Estimated by a model fitted to DFT

Within surrogate r2SCAN+rVV10, P6/mmm NdGa2(10-11) on I4/mcm CuAl2(101) is found to have a work of interfacial separation of 2.2 J/m².

the cubic TiN (100)/orthorhombic HfSi2 (001) interface was studied in surrogate r2SCAN+rVV10, where its work of interfacial separation equals 1.7 J/m².

the hexagonal MoN (10-10)/hexagonal YSi2 (10-10) interface was studied in surrogate r2SCAN+rVV10, where its work of interfacial separation equals 2.7 J/m².

Within surrogate r2SCAN+rVV10, the W (110) (Im-3m)/rhombohedral LaCuO3 (10-14) interface is found to have a work of interfacial separation of 4.6 J/m².